Please note that all values here are machine-learned estimates of the indicated method's results, not actual calculations or measurements. Some random noise has been added.

ML-HSE06 hybrid DFT binding energy (positive if they attract) (between neutral defects) for a pair made of a sulfur-for-oxygen substitution and a silver-for-titanium substitution in anatase TiO₂ (I4₁/amd): 1.9 eV.
Here the binding energy for neutral defects (positive if bound) for the C_Al–P_Al pair in aluminum nitride is given by ML-HSE06 hybrid DFT as about 1.9 eV.
For selenium replacing oxygen paired with interstitial platinum (Se(O)–Ptᵢ) in rhombohedral AlLaO₃ (R3̄c), the ML-HSE06 hybrid DFT binding energy Eb for neutral pair from neutral constituents (positive means attraction) is 0.53 eV.
In the case of the V_O–Ti_Hf pair in m-hafnium oxide, the binding energy (positive if they attract) (between neutral defects) from ML-HSE06 hybrid DFT is 0.36 eV.
The ML-HSE06 hybrid DFT functional places the pair binding energy (positive if bound) for neutral defects for a pair made of an interstitial titanium atom and a beryllium atom occupying a gallium lattice site (Ti(i)–Be(Ga)) in monoclinic InGaZnO4 (#10, ordered alloy) at 4.8 eV.
We report the ML-HSE06 hybrid DFT neutral complex binding energy for the Mo monovacancy and the N_Se substitutional defect on neighbouring sites in MoSe₂ monolayer as 0.8 eV.
If you need the complex binding energy for neutral defects (positive means attraction) for a complex of a B interstitial and a Ti interstitial (Bᵢ–Tiᵢ) in fluorite CaF₂, ML-HSE06 hybrid DFT gives 1.7 eV.
Estimated binding energy (positive if they attract) (between neutral defects) for a nearest-neighbor Cd<sub>Zn</sub>–Na<sub>i</sub> pair in InGaZnO<sub>4</sub> (IGZO) (P2/m, ordered alloy structure) (ML-HSE06 hybrid DFT): 0.95 eV.
For the complex binding energy (positive if bound) for neutral pair from neutral constituents for V<sub>O</sub>-Al<sub>Si</sub> in tetragonal ZrSiO<sub>4</sub> (I4<sub>1</sub>/amd), the ML-HSE06 hybrid DFT value is 3.3 eV.
The ML-HSE06 hybrid DFT functional places the pair binding energy (neutral pair from neutral constituents, energy released on pairing) for a defect pair of a Ni-on-Ti substitution and a Pd-on-Ti substitution in rutile titania at 0.68 eV.
Turning to As on O's site next to Se on O's site in rutile GeO2 (P42/mnm), the ML-HSE06 hybrid DFT complex binding energy (energy released on pairing) for neutral pair from neutral constituents amounts to 1.2 eV.
Evaluating the neutral binding energy (referenced to the two isolated neutral defects, positive if pairing is favoured) for MoS₂ monolayer with a single S adatom sitting right next to Sb occupying one Mo site with ML-HSE06 hybrid DFT gives 0.92 eV.
For the pair binding energy for a defect pair in WSe₂ monolayer with one Bi atom in place of a host W atom next to one Ni atom adsorbed on the sheet (remark: all defects neutral), the ML-HSE06 hybrid DFT value is 2.76 eV.
The defect-pair binding energy that ML-HSE06 hybrid DFT assigns to a single Ta atom replacing Te paired with an adsorbed C atom at nearest-neighbour distance in MoTe₂ monolayer (remark: all defects neutral) is 1.8 eV.
For reference, the ML-HSE06 hybrid DFT pair binding energy (neutral pair from neutral constituents, isolated defects minus complex) for a vacancy of O next to Pt on Si's site in Si2N2O (Cmc21) is about 4.5 eV.
